Values estimated by a neural network for possibly hypothetical materials (not first-principles results):

ML-r²SCAN+D3 run on amorphous Ga18As3S79 (remark: a learned potential made the glass) finished: predicted band gap excluding tail states = 1.65 eV
ML-HSE run on glassy aluminum scandium oxynitride (Al0.64Sc0.36O1.091N0.273) (remark: a learned potential made the glass) finished: predicted band gap Eg including band-tail states = 4.18 eV
ML-HSE run on glassy Se0.69As0.25Sb0.06 (remark: a learned potential made the glass) finished: predicted band gap excluding tail states = 2.02 eV
ML-r²SCAN run on amorphous Mg59Sb41 oxynitride with 37% N (remark: a learned potential made the glass) finished: predicted band gap Eg including band-tail states = 2.19 eV
ML-r²SCAN+D3 run on amorphous Sb24Si7S69 (remark: a learned potential made the glass) finished: predicted band gap excluding tail states = 1.78 eV
ML-r²SCAN run on amorphous Mg69Sb31 oxynitride with 7% N (remark: a learned potential made the glass) finished: predicted band gap Eg including band-tail states = 2.71 eV
ML-r²SCAN run on glassy Ga0.56Ti0.38Mg0.06Ox (remark: a learned potential made the glass) finished: predicted band gap Eg including band-tail states = 3.16 eV
ML-HSE run on glassy Sb0.83Pb0.17 (remark: a learned potential made the glass) finished: predicted band gap excluding tail states = 1.31 eV
ML-r²SCAN+D3 run on glassy S0.61Se0.39 (remark: a learned potential made the glass) finished: predicted band gap excluding tail states = 2.12 eV
ML-HSE run on amorphous Ga15Ge4Te81 (remark: a learned potential made the glass) finished: predicted band gap excluding tail states = 1.23 eV
ML-HSE run on glassy tantalum tin magnesium oxynitride (Ta0.46Sn0.39Mg0.15O1.196N0.589) (remark: a learned potential made the glass) finished: predicted band gap Eg including band-tail states = 3.10 eV
ML-r²SCAN+D3 run on glassy Te0.51Ga0.38Sb0.11 (remark: a learned potential made the glass) finished: predicted band gap excluding tail states = 1.31 eV
ML-HSE run on glassy silicon aluminum scandium yttrium oxynitride (Si0.46Al0.23Sc0.19Y0.12O1.093N0.425) (remark: a learned potential made the glass) finished: predicted band gap Eg including band-tail states = 4.38 eV
ML-r²SCAN run on glassy Si0.72Al0.2Sr0.08Ox (remark: a learned potential made the glass) finished: predicted band gap Eg including band-tail states = 4.64 eV
ML-HSE run on glassy aluminum tantalum silicon oxynitride (Al0.44Ta0.31Si0.25O1.739N0.131) (remark: a learned potential made the glass) finished: predicted band gap Eg including band-tail states = 4.35 eV
ML-r²SCAN+D3 run on amorphous As26Sb28Ga15Se20Te11 (remark: a learned potential made the glass) finished: predicted band gap excluding tail states = 1.21 eV